tetragonal La₂BaPd₄Ga₃ [No. 115]
functional: ML-r²SCAN
lowest plasmon excitation energy: 11.3 eV

hexagonal ZrPtAl [No. 189]
functional: ML-r²SCAN
N(EF): 0.515 per eV per atom